Within ML-r²SCAN+rVV10 with HSE06 band edges, Rh(111)/1L-BiOCl (remark: this method failed a lab check) is found to have a Schottky barrier Φn of -0.11 eV.